V4Ir3Pd2Ru in R3m / ML-DFT (r2SCAN) / predicted band gap: 0.00 eV
PbZr0.25Ge0.75O3/CaSnO3 heterostructure, coherently strained to (001)-oriented CaSnO3 / an ML model of a dielectric-dependent hybrid with spin–orbit coupling (remark: this method failed a lab check) / valence-band offset (PbZr0.25Ge0.75O3 minus CaSnO3): 1.53 eV
monoclinic Mg2HgTe3 in Cc, point defect V_{Mg} / ML-hybrid DFT (HSE06) (remark: further charges may be stable) / (0/−1) level relative to the valence band maximum: 0.72 eV
Al3Zn5In2F25 in P21/c / ML-DFT (r2SCAN) / effective mass (holes): 9.1 m₀